However they are worded, all statements below give machine-learned estimates of the named method's results, not calculations or measurements. Some random noise has been added.

Note on TiN(001) in contact with TiB(210) across an interface containing 0.44 ML of C (remark: this method has passed no lab check, and failed one on pairs that react): relaxed work of separation (impurity left on the energetically preferred surface) with surrogate r2SCAN+rVV10 is about 0.6 J m⁻².
Within surrogate r2SCAN+rVV10, the film-substrate work of separation (including relaxation, with the impurity remaining on the surface where it is more stable) for the Pd(001)/YOF(0001) boundary decorated with S at a coverage of 1.07 ML (remark: this method failed a lab check: a work of adhesion's change between two substrates) comes to 0.36 J m⁻².
Surrogate DFT-r2SCAN predicts the relaxed separation work (lower of the values for leaving the impurity on the film or on the substrate) for the NiAl(110)/Ta-terminated Ta₂B(001) interface with N at an areal density of 7.5 nm^-2 (remark: not checked against measurements) to be 1.6 J m⁻².
Using surrogate DFT-r2SCAN, we find that the impurity-modified work of separation for the interface between CoAl(110) and C54-structured TiSi₂(001) containing H at 6.4 atoms per nm² (remark: not checked against measurements) is 2.09 J m⁻².
Going by surrogate r2SCAN+rVV10, the relaxed separation energy per unit area for Au(111) on VC(001) with N at 3/4 monolayer coverage trapped beneath the film (remark: this method has passed no lab check, and failed one on pairs that react) should be 1.2 J m⁻².
Entry for the Pt(111)/α-cristobalite-structured SiO₂(001) interface after the addition of 0.60 ML of P (remark: not checked against measurements): surrogate DFT-r2SCAN relaxed separation work (lower of the values for leaving the impurity on the film or on the substrate) = 1.6 J m⁻².
Question: For the Al₃Sc(111)/AlF₃(011̄2) stack with B at 2/3 monolayer coverage between the layers (remark: this method failed a lab check: a work of adhesion's change between two substrates), what is the relaxed separation work in surrogate r2SCAN+rVV10? Answer: 0.4 J m⁻².
As for Ir(001) bonded to Ta₃N₅(011) with 1.1e15 atoms/cm² of P in between (remark: not checked against measurements), the work of separation with surrogate DFT-r2SCAN comes out at 0.7 J m⁻².
Note on Sn(100)/Al-terminated V₂AlC(0001) with O at a coverage of 0.83 ML between film and substrate (remark: not checked against measurements): work of separation (relaxed separated slabs minus the joined interface, per unit area, with the impurity on its preferred side) with surrogate DFT-r2SCAN is 0.3 J m⁻².
Surrogate r2SCAN+rVV10 | an interface holding F at an areal density of 7.7 nm^-2 between TiN(001) and TiSi-terminated Ti₅Si₃(0001) (remark: this method has passed no lab check, and failed one on pairs that react) | relaxed work of separation (impurity left on the energetically preferred surface) | 1.2 J m⁻²
Entry for Al(001) deposited over Cl at 12.6 atoms per nm² on polar orthorhombic hafnia-structured ZrO₂(100) (remark: this method failed a lab check: a work of adhesion's change between two substrates): surrogate r2SCAN+rVV10 relaxed work of separation = about 0.9 J m⁻².
With exchange and correlation described by surrogate DFT-r2SCAN, the relaxed separation work for the Ir(001)/ZrSiO₄(100) stack with 0.25 ML of Mn between the layers (remark: not checked against measurements) is 0.9 J m⁻².
Within the surrogate DFT-r2SCAN approximation, the work of adhesion (energy per area to part the interface into relaxed surfaces, leaving the impurity where the energy is lower) for the TiN(001)-on-ReB₂(112̄0) interface carrying 8.9e14 Ti atoms per square centimetre (remark: not checked against measurements) takes the value 2.44 J m⁻².
